Throughout this document, values are a machine-learned model's estimates of what the named functional would produce, not calculations or measurements. Some random noise has been added.

The neutral-pair binding energy that ML-HSE06 assigns to one Ca atom in place of a host W atom next to a single Pd adatom in monolayer WS2 is about 2.0 eV.
We report the ML-HSE06 neutral-pair binding energy (positive when the pair is more stable than its separate neutral parts) for monolayer MoTe2 containing an extra S atom on the monolayer and a single vanadium adatom as nearest neighbours as 1.3 eV.
The association energy (energy released on pairing, with all species neutral) obtained with ML-HSE06 for Mn substituting for Cu and C on the O sublattice in adjacent positions in the cuprite Cu2O lattice is 2.3 eV.
The ML-HSE06 result for the neutral-state binding energy of hexagonal La2O3 with the F-on-O substitution sitting right next to substitutional Cu on the La site is 4.19 eV.
For reference, the ML-HSE06 pair binding energy for a single Au interstitial in the first coordination shell of an interstitial Co atom in HfZrO4 (Pc) (remark: all defects neutral) is 2.7 eV.
The pair stabilization energy (energy saved by combining two neutral defects into a neutral complex) obtained with ML-HSE06 for the Bi_Sb substitutional defect adjacent to the Hf interstitial in zinc-blende GaSb is 0.4 eV.
System: the first-neighbour pair formed by the Ag_Cd substitutional defect and one P atom in place of a host Te atom in zinc-blende CdTe (remark: all defects neutral); functional: ML-HSE06; pair binding energy: 0.2 eV.
We report the ML-HSE06 neutral complex binding energy for a vacant Ga site in the first coordination shell of one Pt atom in place of a host Zn atom in InGaZnO4 (P2/m) as about 3.13 eV.
The ML-HSE06 prediction for the defect-defect binding energy of the first-neighbour pair formed by Fe at a site normally held by Si and one Mn atom in an interstitial position in orthorhombic Si2N2O (remark: all defects neutral) is 5.9 eV.
Turning to the Hf interstitial in the first coordination shell of one P atom in place of a host Si atom in Si3N4 (P63/m), the ML-HSE06 pair stabilization energy (energy saved by combining two neutral defects into a neutral complex) amounts to 0.8 eV.
Estimated binding energy for the C interstitial next to substitutional Se on the C site in 3C-SiC (remark: all defects neutral) (ML-HSE06): about 0.8 eV.
When a pair of adjacent defects in TiO2 (P42/mnm) comprising the Se_O substitutional defect and the Pd interstitial is treated with ML-HSE06, the neutral complex binding energy is 1.1 eV.
Applied to substitutional Al on the W site in the first coordination shell of the Pd_i defect in bulk 2H-WSe2, ML-HSE06 gives the neutral binding energy (referenced to the two isolated neutral defects, positive if pairing is favoured) as about 1.72 eV.
If you need the defect-pair binding energy (all species neutral, positive for attraction) for the nearest-neighbour pair of the C-on-Sb substitution and Bi on the Ga sublattice in zinc-blende GaSb, ML-HSE06 gives 1.0 eV.
The value we adopt for the ML-HSE06 binding energy (neutral pair relative to its separate neutral parts, positive if bound) of a complex of vanadium at an interstitial site and S at a site normally held by As at nearest-neighbour separation in AlAs (F-43m) is 0.66 eV.
ML-HSE06 | the first-neighbour pair formed by interstitial Cl and an extra vanadium atom between lattice sites in BAs (remark: all defects neutral) | defect-pair binding energy | 0.5 eV
Going by ML-HSE06, the pair binding strength (energy by which the neutral pair lies below its separate neutral constituents) for the Fe_i defect as a nearest neighbour of the W interstitial in bixbyite Y2O3 should be 1.7 eV.
